Surrogate-model predictions

crystal	functional	remark	result
Ni2Si (101)/Dy (10-10) interface	ML-estimated r2SCAN+rVV10	-	work of separation (WoS) 3.57 J m⁻²
Pnnm FeSe2(010) on Fm-3m PbTe(100)	ML-estimated r2SCAN+rVV10	-	work of separation (WoS) 0.47 J m⁻²
CuAu3 (100)/NdTe (100) interface	ML-estimated r2SCAN+rVV10	-	work of separation (WoS) 1.72 J m⁻²
ZrSiS (001)/WN (10-12) interface	ML-estimated r2SCAN+rVV10	-	work of separation (WoS) 2.11 J m⁻²
YGa2 (10-11)/hexagonal NbN (10-11) interface	ML-estimated r2SCAN+rVV10	-	work of separation (WoS) 3.12 J m⁻²
Ru (10-11)/TbMg (111) interface	ML-estimated r2SCAN+rVV10	-	work of separation (WoS) 3.74 J m⁻²
hexagonal YSi2 (10-10)/MgGeP2 (001) interface	ML-estimated r2SCAN+rVV10	this method failed a lab check: work of separation	work of separation (WoS) 1.75 J m⁻²
Al (001)/YTaO4 (−111) stack	ML-estimated r2SCAN+rVV10	this method failed a lab check: a work of adhesion's change between two substrates	interfacial cleavage energy 0.82 J m⁻²
SrRuO3 (010)/YCo5 (10-10) interface	ML-estimated r2SCAN+rVV10	-	work of separation (WoS) 3.75 J m⁻²
Cs2PtC2 (11-20)/BiGaO3 (010) interface	ML-estimated r2SCAN+rVV10	-	work of separation (WoS) 0.83 J m⁻²
Pm-3m ZrRu(100) on P63/mmc TiSe(10-10)	ML-estimated r2SCAN+rVV10	-	work of separation (WoS) 2.96 J m⁻²
Zr (0001)/OsB2 (210) stack	ML-estimated r2SCAN+rVV10	this method has passed no lab check, and failed one on pairs that react	interfacial cleavage energy 4.73 J m⁻²
P63mc ZnS(10-10) [4H polytype] on Cmc21 Rb2S3(110)	ML-estimated r2SCAN+rVV10	-	work of separation (WoS) 0.4 J m⁻²
Cu6Sn5 (110)/Cu3Ge (001) interface	ML-estimated r2SCAN+rVV10	-	work of separation (WoS) 2.1 J m⁻²
P4/nmm LaSF(001) on I4/mmm Bi2O2Se(103)	ML-estimated r2SCAN+rVV10	-	work of separation (WoS) 0.99 J m⁻²
Hf5Ge3 (0001)/Nb (111) interface	ML-estimated r2SCAN+rVV10	-	work of separation (WoS) 4.53 J m⁻²
Ag3Sn (001)/MoC (10-10) interface	ML-estimated r2SCAN+rVV10	-	work of separation (WoS) 1.99 J m⁻²
cubic BN (110)/ZnSiN2 (010) interface	ML-estimated r2SCAN+rVV10	-	work of separation (WoS) 1.13 J m⁻²
Cu (100)/Zr3Al3C5 (0001) interface	ML-estimated r2SCAN+rVV10	-	work of separation (WoS) 2.83 J m⁻²
NdGa2 (0001)/TiRu (111) interface	ML-estimated r2SCAN+rVV10	-	work of separation (WoS) 4.21 J m⁻²
Fm-3m Rb2O(110) on Fm-3m KBr(100)	ML-estimated r2SCAN+rVV10	-	work of separation (WoS) 0.37 J m⁻²
LaS (100)/TbHg (100) interface	ML-estimated r2SCAN+rVV10	-	work of separation (WoS) 1.58 J m⁻²
Pt3Ge2 (100)/Cu2GeS3 (010) interface	ML-estimated r2SCAN+rVV10	this method failed a lab check: work of separation	work of separation (WoS) 1.75 J m⁻²
ZrH2 (112)/Nb (100) interface	ML-estimated r2SCAN+rVV10	-	work of separation (WoS) 3.42 J m⁻²